# Approximate values from a learned model for materials that may not exist (not first-principles results)

formula & method & remark & result \\
\hline
In0.125Ga0.875As0.8125Sb0.1875–Ge heterointerface, strained to In0.3125Al0.6875As (001) & ML-HSE06 + spin-orbit coupling & this method failed a lab check & valence band offset of In0.125Ga0.875As0.8125Sb0.1875 with respect to Ge -0.41 eV \\
Al0.25Ga0.75Sb/Cd0.6875Mg0.3125Se0.9375Te0.0625 on ZnTe(001) & ML-HSE06 + spin-orbit coupling & this method failed a lab check & valence band offset of Al0.25Ga0.75Sb with respect to Cd0.6875Mg0.3125Se0.9375Te0.0625 1.54 eV \\